ML-r²SCAN with HSE06's shift gives Se86Ga14 glass (remark: a learned potential made the glass; this method failed a lab check) a predicted Tauc optical gap of 1.3 eV. ML-r²SCAN with HSE06's shift gives MgO-SiO2-HfO2 glass (27 mol% SiO2 and 27 mol% HfO2, balance MgO) (remark: a learned potential made the glass; this method failed a lab check) a predicted Tauc optical gap of 5.9 eV. ML-r²SCAN with HSE06's shift gives Si0.83B0.17OxNy glass (N/(N+O) = 0.5) (remark: a learned potential made the glass; this method failed a lab check) a predicted Tauc optical gap of 5.0 eV. ML-r²SCAN with HSE06's shift predicts that TiO2-Al2O3-CaO glass (17 mol% CaO and 13.6 mol% Al2O3, balance TiO2) (remark: a learned potential made the glass; this method failed a lab check) has a predicted Tauc optical gap of 4.3 eV. ML-r²SCAN with HSE06's shift predicts that amorphous Ag8S92 (remark: a learned potential made the glass; this method failed a lab check) has a predicted Tauc optical gap of 1.7 eV. ML-r²SCAN with HSE06's shift gives amorphous Si78Ir22 oxynitride with 15% N (remark: a learned potential made the glass; this method failed a lab check) a predicted Tauc optical gap of 4.3 eV. ML-r²SCAN with HSE06's shift gives Bi2O3-SiO2-Nb2O5-Al2O3 glass (29.1 mol% SiO2, 13.7 mol% Nb2O5 and 4.3 mol% Al2O3, balance Bi2O3) (remark: a learned potential made the glass; this method failed a lab check) a predicted Tauc optical gap of 3.7 eV. ML-r²SCAN with HSE06's shift gives Ge47Hf22As19Se12 glass (remark: a learned potential made the glass; this method failed a lab check) a predicted Tauc optical gap of 1.3 eV. ML-r²SCAN with HSE06's shift predicts that Te50Se21Sb15As14 glass (remark: a learned potential made the glass; this method failed a lab check) has a predicted Tauc optical gap of 0.7 eV. ML-r²SCAN with HSE06's shift gives amorphous Si65Al25Zn10 oxide (remark: a learned potential made the glass; this method failed a lab check) a predicted Tauc optical gap of 5.7 eV. ML-r²SCAN with HSE06's shift gives amorphous Ir68P32 oxide (remark: a learned potential made the glass; this method failed a lab check) a predicted Tauc optical gap of 3.8 eV. ML-r²SCAN with HSE06's shift gives amorphous Sb19Se55La26 (remark: a learned potential made the glass; this method failed a lab check) a predicted Tauc optical gap of 1.8 eV.